Output of a DFT surrogate for possibly hypothetical materials

an ML model of a dielectric-dependent hybrid + SOC run on barium stannate/KxNa1−xNbO3 (x = 0.5) interface on a (001) Y0.5Bi0.5Al0.5Lu0.5O3 substrate (remark: this method failed a lab check) finished: electron barrier from the first layer into the second layer = -0.11 eV
an ML model of a dielectric-dependent hybrid + SOC run on sodium antimonate/BaxCa1−xTiO3 (x = 0.5) interface on a (001) Ba0.5Ca0.5TiO3 substrate (remark: this method failed a lab check) finished: electron barrier from the first layer into the second layer = 1.13 eV
an ML model of a dielectric-dependent hybrid + SOC run on lanthanum indate/YScxLu1−xO3 (x = 0.5) interface on a (001) PrScO3 substrate (remark: this method failed a lab check) finished: electron barrier from the first layer into the second layer = 1.76 eV
an ML model of a dielectric-dependent hybrid + SOC run on β-Al1.25In0.25Ga0.5O3/β-(AlxGa1−x)2O3 (x = 0.75) interface on a (001) β-Ga2O3 substrate (remark: this method failed a lab check) finished: electron barrier from the first layer into the second layer = 0.60 eV
an ML model of a dielectric-dependent hybrid + SOC run on lead metastannate/BaxPb1−xZrO3 (x = 0.5) interface on a (001) Na0.5Ag0.5SbO3 substrate (remark: this method failed a lab check) finished: electron barrier from the first layer into the second layer = 0.98 eV
an ML model of a dielectric-dependent hybrid + SOC run on SrxCa1−xTiO3 (x = 0.5)/Ba0.5Ca0.5Sn0.25Ge0.75O3 interface on a (001) GdScO3 substrate (remark: this method failed a lab check) finished: electron barrier from the first layer into the second layer = -1.28 eV
an ML model of a dielectric-dependent hybrid + SOC run on potassium tantalate/LaxY1−xScO3 (x = 0.5) interface on a (001) CaZrO3 substrate (remark: this method failed a lab check) finished: electron barrier from the first layer into the second layer = 2.62 eV
an ML model of a dielectric-dependent hybrid + SOC run on barium zirconate/BiInxY1−xO3 (x = 0.5) interface on a (001) BaZr0.75Sn0.25O3 substrate (remark: this method failed a lab check) finished: electron barrier from the first layer into the second layer = -0.49 eV
an ML model of a dielectric-dependent hybrid + SOC run on SrTiO3/PbZr0.5Hf0.5O3 on KTaO3(001) (remark: this method failed a lab check) finished: electron barrier from the first layer into the second layer = 0.17 eV
an ML model of a dielectric-dependent hybrid + SOC run on BaxSr1−xTiO3 (x = 0.5)/lead hafnate interface on a (001) NaSbO3 substrate (remark: this method failed a lab check) finished: electron barrier from the first layer into the second layer = 0.34 eV
an ML model of a dielectric-dependent hybrid + SOC run on sodium antimonate/KTaxNb1−xO3 (x = 0.5) interface on a (001) CaZrO3 substrate (remark: this method failed a lab check) finished: electron barrier from the first layer into the second layer = 0.88 eV
an ML model of a dielectric-dependent hybrid + SOC run on lead titanate/calcium titanate interface on a (001) SrTiO3 substrate (remark: this method failed a lab check) finished: electron barrier from the first layer into the second layer = 0.30 eV
an ML model of a dielectric-dependent hybrid + SOC run on β-Al1.25In0.25Ga0.5O3/β-(AlxGa1−x)2O3 (x = 0.375) interface on a (−201) β-Al0.25In0.25Ga1.5O3 substrate (remark: this method failed a lab check) finished: electron barrier from the first layer into the second layer = -0.23 eV
an ML model of a dielectric-dependent hybrid + SOC run on β-Al1.25Ga0.75O3/β-Al1.5In0.25Ga0.25O3 on β-Al0.75In0.5Ga0.75O3(−201) (remark: this method failed a lab check) finished: electron barrier from the first layer into the second layer = 0.03 eV
an ML model of a dielectric-dependent hybrid + SOC run on strontium zirconate/KxAg1−xNbO3 (x = 0.5) interface on a (001) KTaO3 substrate (remark: this method failed a lab check) finished: electron barrier from the first layer into the second layer = -2.42 eV
an ML model of a dielectric-dependent hybrid + SOC run on SrxPb1−xSnO3 (x = 0.5)/KNbxSb1−xO3 (x = 0.75) interface on a (001) YInO3 substrate (remark: this method failed a lab check) finished: electron barrier from the first layer into the second layer = -0.80 eV